Output of a DFT surrogate (not simulated directly):

When the Zn–S exchange defect in zinc(II) sulfide (ZnS) (space group Fm3̄m, no. 225) (charge: 0) is calculated with ML-r2SCAN+rVV10, the energy to exchange two nearby atoms is 4.0 eV.

When the Cs–Si exchange defect in Cs₂ZnSi (cesium zinc silicide) (space group Cmcm, no. 63) (charge: 0) is calculated with ML-r2SCAN, the energy to exchange two nearby atoms is 2.6 eV.

When Nb and Ge on each other's sites in NbGe2 (space group Cmcm) (charge: 0) is calculated with ML-r2SCAN, the energy to exchange two nearby atoms is 3.5 eV.

We ran ML-r2SCAN+rVV10 on the Ca–Te exchange defect in Ca₄Te₃S (space group P4/mmm, no. 123) (charge: 0) and found that its energy to exchange two nearby atoms is 8.4 eV.

When Al and Si on each other's sites in NiAlSi (space group P21/m) (charge: 0) is calculated with ML-r2SCAN, the energy to exchange two nearby atoms is 0.2 eV.

We ran ML-r2SCAN on Ta and Y on each other's sites in YTaC2 (space group Pnma) (charge: 0) and found that its energy to exchange two nearby atoms is 2.9 eV.

We ran ML-r2SCAN on the Co–Si exchange defect in YCo₂Si₂ (yttrium cobalt silicide) (space group I4/mmm, no. 139) (charge: 0) and found that its energy to exchange two nearby atoms is 2.8 eV.

When the Be–Na exchange defect in NaLiBe₃O₄ (sodium lithium beryllium oxide) (space group C2/m, no. 12) (charge: 0) is calculated with ML-r2SCAN, the energy to exchange two nearby atoms is 3.3 eV.

We ran ML-r2SCAN+U on the Cd–Co exchange defect in Cd₃Co₂O₇ (cadmium cobalt oxide) (space group Cmc2₁, no. 36) (charge: 0) and found that its energy to exchange two nearby atoms is 1.9 eV.

When the Ca–Ba exchange defect in intermetallic Ba₂CaBi₂ (space group Pnma, no. 62) (charge: 0) is calculated with ML-r2SCAN+rVV10, the energy to exchange two nearby atoms is 0.5 eV.

When the Rh–Ta exchange defect in Ta₂RhS₅ (tantalum rhodium sulfide) (space group Cmcm, no. 63) (charge: 0) is calculated with ML-r2SCAN+rVV10, the energy to exchange two nearby atoms is 2.3 eV.

When the F–Ca exchange defect in NaCaLuF₆ (sodium calcium lutetium fluoride) (space group Imm2, no. 44) (charge: 0) is calculated with ML-r2SCAN, the energy to exchange two nearby atoms is 4.1 eV.

We ran ML-r2SCAN on the Cu–Nb exchange defect in ZrNb₂Cu₃PbO₁₁ (space group P1, no. 1) (charge: 0) and found that its energy to exchange two nearby atoms is 1.2 eV.

We ran ML-r2SCAN on the Al–Rh exchange defect in AlRhP (aluminum rhodium phosphide) (space group P4/nmm, no. 129) (charge: 0) and found that its energy to exchange two nearby atoms is 1.7 eV.

When the Ge–Ru exchange defect in Sr₃Ru₄Ge₄ (strontium ruthenium germanide) (space group I4̄3m, no. 217) (charge: 0) is calculated with ML-r2SCAN, the energy to exchange two nearby atoms is 2.1 eV.

When the Mg–Ge exchange defect in MgGe₆₄ (magnesium germanide) (space group P4̄3m, no. 215) (charge: 0) is calculated with ML-r2SCAN, the energy to exchange two nearby atoms is 0.9 eV.